Surrogate-model predictions

[ML-HSE06] monoclinic HfO2, Sn on Hf's site next to Te on O's site (remark: shallow levels aren't counted): 0/-2 charge-state transition energy above the VBM = 4.53 eV
[ML-predicted HSE06] wurtzite GaN, Sb_Ga-V_Ga pair (remark: shallow levels aren't counted): transition level above valence band (+1/0) = 1.12 eV